Formula, Symmetry, Method, States at the Fermi level [per eV per atom]
V₄Ti₂ScHf₃P₂, Cm, ML-r²SCAN, 0.74
MgTi4V3Co5Sn, I-4, ML-r²SCAN, 0.575
La₂Al₂TeIr₃, I4₁/amd, ML-r²SCAN, 0.367
AuRhTi, I4mm, ML-r²SCAN, 0.680
Ga₂Au₃Fe, P4/mmm, ML-r²SCAN, 0.355
Na₅MgB₂, Immm, ML-r²SCAN, 0.366
Bi₃Zn₄S₈, C2/m, ML-r²SCAN, 0.150
Ti5Mn4Ru, P-3m1, ML-r²SCAN, 0.77
Pd₆NiHf, P4/mmm, ML-r²SCAN, 0.706
Hf₂PdTe₂, I4/mmm, ML-r²SCAN, 0.567
La₃Y₃Si₄, Amm2, ML-r²SCAN, 0.666
Pd₅LaSb, P4/mmm, ML-r²SCAN, 0.293